Estimated by a model fitted to DFT

With ML-estimated r2SCAN+rVV10, we obtain for P-6m2 LiPd(0001) on Cmcm SnSe(111) (remark: this method failed a lab check: work of separation) a work of interfacial separation of 1.73 J/m2.
Calculations on Sr(10$\bar{1}$0) deposited on Al(100) with ML-estimated r2SCAN+rVV10 yield a work of interfacial separation of 1.47 J/m2.
With ML-estimated r2SCAN+rVV10, we obtain for hexagonal CdSe(10$\bar{1}$0) deposited on CaO$_2$H$_2$(0001) a work of interfacial separation of 0.26 J/m2.
With ML-estimated r2SCAN+rVV10, we obtain for CsPbF$_3$(100) deposited on GdNbO$_4$(110) a work of interfacial separation of 1 J/m2.
With ML-estimated r2SCAN+rVV10, we obtain for Li$_3$Sb(111) deposited on Nd$_2$O$_3$(0001) a work of interfacial separation of 0.83 J/m2.
Calculations on AlB2-type YSi$_2$(10$\bar{1}$1) deposited on WB$_2$(0001) with ML-estimated r2SCAN+rVV10 yield a work of interfacial separation of 3.9 J/m2.
Calculations on Os(0001) on Li2O(110) (antifluorite structure) with ML-estimated r2SCAN+rVV10 (remark: this method failed a lab check: a work of adhesion's change between two substrates) yield a work of separation (WoS) of 1.39 J/m2.
Calculations on GeO$_2$(110) (rutile type) with a Sc(0001) overlayer with ML-estimated r2SCAN+rVV10 (remark: this method failed a lab check: a work of adhesion's change between two substrates) yield a work of separation (WoS) of 3.59 J/m2.
Calculations on anti-CdI2-type Ta$_2$C(01$\bar{1}$2) with a Pb(001) overlayer with ML-estimated r2SCAN+rVV10 (remark: this method has passed no lab check, and failed one on pairs that react) yield a work of separation (WoS) of 2.2 J/m2.
With ML-estimated r2SCAN+rVV10, we obtain for Zr$_5$Al$_3$C(0001) deposited on AcH$_2$(111) a work of interfacial separation of 1.79 J/m2.